LaY2Hf (space group R3m) by ML-DFT (r2SCAN) → width of hyperbolic range 0.00 eV